Estimates, from a fitted model

# ML-estimated formation enthalpy [eV/atom]; ML-estimated atomic volume [Å³]
UPbO3 (uranium lead oxide): -2.77 15.53
Ce2Th3MnC6 (cerium thorium manganese carbide): -0.53 16.76
PaAlO4 (protactinium aluminum oxide): -3.71 12.23
Np2S5 (neptunium sulfide) (space group C2/c): -1.54 21.0
K2ThBr4F2: -2.67 27.7
UTiO5: -3.23 14.18
UCr2B6 (uranium chromium boride): -0.55 8.97
Th-Tl compound ThTl2: -0.26 27.6
Zr3USn4Te13 (zirconium uranium tin telluride): -0.72 30.7
Ba3Li8U2GeO11: -2.66 13.23
NpAu: -0.52 22.8
Th5Si3 (thorium silicide): -0.72 25.9
Rb3Am2Br9 (rubidium americium bromide): -2.03 35.8
Sr2YPaO6: -3.68 15.45
Ag2Th7S15 (silver thorium sulfide): -2.03 23.0
UCrS6 (uranium chromium sulfide): -1.03 21.5
AuPo: 0.02 27.3
Th-Pd compound ThPd5: -0.62 17.37
Np-La-Bi compound NpLaBi2: -0.84 33.5
NpBe3F11 (neptunium beryllium fluoride): -3.51 13.50
NpCl5: -1.77 28.1
AcI3 (actinium iodide): -1.88 40.7
KNp2ClO9: -2.19 16.46
Cs2CdPoBr8: -1.23 36.7